ML estimates (not simulated directly).

With ML-r²SCAN, we obtain for amorphous SiO2-GeO2-Bi2O3-Ga2O3 (28.2 mol% GeO2, 9.4 mol% Bi2O3 and 8.2 mol% Ga2O3, balance SiO2) (remark: a learned potential made the glass) an εs of 7.0.

With ML-r²SCAN, we obtain for amorphous Ga40S38Ge13As9 (remark: a learned potential made the glass) an εs of 14.

Calculations on amorphous Ge33Ti31Te32K4 oxide with ML-r²SCAN (remark: a learned potential made the glass) yield an εs of 15.

Calculations on amorphous Hf0.57Al0.43O1.48N0.2 with ML-r²SCAN (remark: a learned potential made the glass) yield an εs of 16.

With ML-r²SCAN, we obtain for amorphous TiO2-Ta2O5-Bi2O3-Nb2O5 (19.4 mol% Ta2O5, 15.7 mol% Bi2O3 and 14.2 mol% Nb2O5, balance TiO2) (remark: a learned potential made the glass) an εs of 26.

With ML-r²SCAN, we obtain for amorphous Al39Si37Hf24 oxide (remark: a learned potential made the glass) an εs of 8.

Calculations on amorphous W72Zr28 oxide with ML-r²SCAN (remark: a learned potential made the glass) yield an εs of 12.

Calculations on amorphous Ga0.4Zn0.34In0.26O1.33 with ML-r²SCAN (remark: a learned potential made the glass) yield an εs of 13.

Calculations on amorphous Si0.73C0.27 (ρ = 2.618 g/cm³) with ML-r²SCAN (remark: a learned potential made the glass) yield an εs of 18.

Calculations on amorphous Al0.55La0.37Zr0.08O1.28N0.17 with ML-r²SCAN (remark: a learned potential made the glass) yield an εs of 17.

Calculations on amorphous B69Mg18Al13 oxide with ML-r²SCAN (remark: a learned potential made the glass) yield an εs of 5.1.

With ML-r²SCAN, we obtain for amorphous Y2O3-doped Ta2O5 (15 mol% Y2O3) (remark: a learned potential made the glass) an εs of 19.

Calculations on amorphous Bi64Al21Ca15 oxide with ML-r²SCAN (remark: a learned potential made the glass) yield an εs of 19.

With ML-r²SCAN, we obtain for amorphous Si0.71B0.2Al0.09O0.91N0.63 (remark: a learned potential made the glass) an εs of 5.6.

With ML-r²SCAN, we obtain for amorphous ZnO-In2O3-SiO2-SnO2 (22.7 mol% In2O3, 4.9 mol% SiO2 and 4.9 mol% SnO2, balance ZnO) (remark: a learned potential made the glass) an εs of 14.

With ML-r²SCAN, we obtain for amorphous In2O3-GeO2-SnO2-HfO2 (25.9 mol% SnO2, 23.5 mol% In2O3 and 17.3 mol% HfO2, balance GeO2) (remark: a learned potential made the glass) an εs of 14.

With ML-r²SCAN, we obtain for amorphous Al2O3-GeO2-SiO2 (31.6 mol% Al2O3 and 9.2 mol% SiO2, balance GeO2) (remark: a learned potential made the glass) an εs of 8.

With ML-r²SCAN, we obtain for amorphous Bi0.67Mg0.19B0.09La0.05O1.02N0.26 (remark: a learned potential made the glass) an εs of 23.

Calculations on amorphous MgO-doped GeO2 (16 mol% MgO) with ML-r²SCAN (remark: a learned potential made the glass) yield an εs of 7.2.

Calculations on amorphous P0.54Ta0.46O2.5 with ML-r²SCAN (remark: a learned potential made the glass) yield an εs of 11.

With ML-r²SCAN, we obtain for amorphous Si55B26Mg19 oxynitride with 11% N (remark: a learned potential made the glass) an εs of 5.2.

Calculations on amorphous C55Si19B15H11 at 2.698 g/cm³ with ML-r²SCAN (remark: a learned potential made the glass) yield an εs of 13.

With ML-r²SCAN, we obtain for amorphous Se47As31Al20Sb2 (remark: a learned potential made the glass) an εs of 12.

Calculations on amorphous Si37C33H19N11 at 1.949 g/cm³ with ML-r²SCAN (remark: a learned potential made the glass) yield an εs of 7.1.